CaY2MnS5 (space group I4/mcm), (112) surface, from the bulk band edges | ML-r2SCAN | valence band maximum below the vacuum level 5.51 eV
Co3MnF12 (space group C2/c), (110) surface, from the bulk band edges | ML-r2SCAN+rVV10 | valence band maximum below the vacuum level 9.36 eV
CuP2S6V(110) slab (space group P1), from the bulk band edges | ML-r2SCAN | valence band maximum below the vacuum level 5.85 eV
luzonite-type As4Ga3In(100) slab, from the bulk band edges | ML-r2SCAN | valence band maximum below the vacuum level 4.83 eV
K3O3Sb(110) slab (space group P2_13), from the bulk band edges | ML-HSE06 | valence band maximum below the vacuum level 4.70 eV
BaCsS4Ta(010) slab (space group P1), from the bulk band edges | ML-HSE06 | valence band maximum below the vacuum level 6.13 eV
CuMg3O4(01-12) slab (space group R3), from the bulk band edges | ML-HSE06 | valence band maximum below the vacuum level 5.55 eV
calcium pyrovanadate(100) slab (space group P1), from the bulk band edges | ML-r2SCAN | valence band maximum below the vacuum level 7.41 eV
BrH2La(01-15) slab (space group R-3m), from the bulk band edges | ML-HSE06 | valence band maximum below the vacuum level 5.47 eV
Ba7InN29Ta14(111) slab (space group P1), from the bulk band edges | ML-HSE06 | valence band maximum below the vacuum level 4.59 eV
Al2CaSe10Sr8Te(1-10) slab (space group P-1), from the bulk band edges | ML-r2SCAN+rVV10 | valence band maximum below the vacuum level 3.89 eV
Bi2S4Sn(011) slab (space group Pnma), from the bulk band edges | ML-HSE06 | valence band maximum below the vacuum level 5.51 eV
MgAl2O4 (space group I-4), (100) surface, from the bulk band edges | ML-r2SCAN | valence band maximum below the vacuum level 8.56 eV
AlCaO2(041) slab (space group Pbam), from the bulk band edges | ML-HSE06 | valence band maximum below the vacuum level 3.71 eV
LaO6Y3(111) slab (space group Ia-3), from the bulk band edges | ML-r2SCAN | valence band maximum below the vacuum level 5.72 eV
C15H18N2O(001) slab (space group P1), from the bulk band edges | ML-r2SCAN | valence band maximum below the vacuum level 5.09 eV
CHf3O4(01-12) slab (space group R-3m), from the bulk band edges | ML-r2SCAN | valence band maximum below the vacuum level 4.51 eV
MgB2O4 (space group Pbcn), (311) surface, from the bulk band edges | ML-r2SCAN | valence band maximum below the vacuum level 7.83 eV
As4Ge3Te12(111) slab (space group P4_2/m), from the bulk band edges | ML-HSE06 | valence band maximum below the vacuum level 5.32 eV
Mn4O15Sr7(301) slab (space group I4/mmm), from the bulk band edges | ML-r2SCAN+U | valence band maximum below the vacuum level 5.00 eV
Co3FeLi2O9(101) slab (space group P-1), from the bulk band edges | ML-HSE06 | valence band maximum below the vacuum level 7.27 eV
NaCoF3 (space group P21/c), (10-1) surface, from the bulk band edges | ML-r2SCAN | valence band maximum below the vacuum level 5.72 eV
Al2GeSe4(310) slab (space group Pm-3m), from the bulk band edges | ML-r2SCAN+rVV10 | valence band maximum below the vacuum level 5.46 eV
AsBi3O7(001) slab (space group C222_1), from the bulk band edges | ML-HSE06 | valence band maximum below the vacuum level 5.72 eV
copper tungstate(010) slab (space group P-1), from the bulk band edges | ML-r2SCAN | valence band maximum below the vacuum level 7.04 eV
Ho2NiO6Ru(10-1) slab (space group P2_1/c), from the bulk band edges | ML-HSE06 (remark: 4f levels left out) | valence band maximum below the vacuum level 5.49 eV
Ba2GaO6Ta(10-1) slab (space group P2_1/c), from the bulk band edges | ML-HSE06 | valence band maximum below the vacuum level 7.03 eV
Rb2InHfV3O12 (space group P213), (210) surface, from the bulk band edges | ML-r2SCAN+U | valence band maximum below the vacuum level 7.56 eV
CaHf2MgO6(01-12) slab (space group R-3), from the bulk band edges | ML-r2SCAN | valence band maximum below the vacuum level 6.12 eV
BaCaF7In(010) slab (space group P2/c), from the bulk band edges | ML-HSE06 | valence band maximum below the vacuum level 9.97 eV
yttrium orthovanadate(001) slab (space group I4_1/amd), from the bulk band edges | ML-r2SCAN | valence band maximum below the vacuum level 7.86 eV
Al3CoO6(013) slab (space group P2), from the bulk band edges | ML-HSE06 | valence band maximum below the vacuum level 8.34 eV